{"formula": "Ba2(O2)Br3", "sg": "C2/m", "xc": "ML-r2SCAN+rVV10", "predicted minimum direct band gap [eV]": 1.6}
{"formula": "RbGdSi2Te2O12", "sg": "C2", "xc": "ML-HSE06", "predicted minimum direct band gap [eV]": 4.9}
{"formula": "K2PtF6 (potassium hexafluoroplatinate(IV))", "sg": "Fm-3m", "xc": "ML-HSE06", "predicted minimum direct band gap [eV]": 4.9}
{"formula": "C16H18NPS2", "sg": "P-1", "xc": "ML-r2SCAN+rVV10", "predicted minimum direct band gap [eV]": 2.8}
{"formula": "C6NF15", "sg": "R-3", "xc": "ML-HSE06", "predicted minimum direct band gap [eV]": 7.9}
{"formula": "K2Ra4Ni5MoO18", "sg": "P-3m1", "xc": "ML-r2SCAN+U", "predicted minimum direct band gap [eV]": 1.6}
{"formula": "Sr6GaCo2Pb3O18", "sg": "P-1", "xc": "ML-r2SCAN+U", "predicted minimum direct band gap [eV]": 0.5}
{"formula": "YLa2O4I", "sg": "P4/mmm", "xc": "ML-GW (G₀W₀@r2SCAN)", "predicted minimum direct band gap [eV]": 5.3}
{"formula": "Li4SeS", "sg": "P4/mmm", "xc": "ML-r2SCAN+rVV10", "predicted minimum direct band gap [eV]": 3.7}
{"formula": "ZnGe2P2", "sg": "P222", "xc": "ML-r2SCAN+rVV10", "predicted minimum direct band gap [eV]": 1.0}
{"formula": "CaNbBS5", "sg": "C2/c", "xc": "ML-HSE06", "predicted minimum direct band gap [eV]": 1.2}
{"formula": "CuZn3NiTe5", "sg": "P1", "xc": "ML-HSE06", "predicted minimum direct band gap [eV]": 0.8}
{"formula": "BeZnSnTe4", "sg": "I-4", "xc": "ML-r2SCAN+rVV10", "predicted minimum direct band gap [eV]": 1.0}
{"formula": "La3Ge2O7Cl3", "sg": "R3m", "xc": "ML-r2SCAN+U+rVV10", "predicted minimum direct band gap [eV]": 4.8}
{"formula": "Li4BiInO6", "sg": "C2", "xc": "ML-r2SCAN", "predicted minimum direct band gap [eV]": 2.6}
{"formula": "CuC5N2H5I", "sg": "P-1", "xc": "ML-HSE06", "predicted minimum direct band gap [eV]": 1.8}
{"formula": "pseudo-hollandite TlCr5S8", "xc": "ML-HSE06", "predicted minimum direct band gap [eV]": 2.1}
{"formula": "In2(CN2)3", "sg": "P6322", "xc": "ML-HSE06", "predicted minimum direct band gap [eV]": 3.3}
{"formula": "LiCuGd2Se4", "sg": "I-4", "xc": "ML-HSE06", "predicted minimum direct band gap [eV]": 2.3}
{"formula": "Ba4NaSm3Ge4Sb2O20", "sg": "P2/c", "xc": "ML-HSE06", "remark": "4f levels left out", "predicted minimum direct band gap [eV]": 4.5}
{"formula": "K3AmMg3SO10", "sg": "P-1", "xc": "ML-HSE06", "predicted minimum direct band gap [eV]": 2.8}
{"formula": "Na6Eu2BeTe2H8", "sg": "P-3m1", "xc": "ML-r2SCAN", "predicted minimum direct band gap [eV]": 0.6}
{"formula": "Sc2Te5O13", "sg": "P-1", "xc": "ML-r2SCAN+rVV10", "predicted minimum direct band gap [eV]": 3.3}
{"formula": "S22H12F8Nb6NiO2", "sg": "P-1", "xc": "ML-r2SCAN+rVV10", "predicted minimum direct band gap [eV]": 1.2}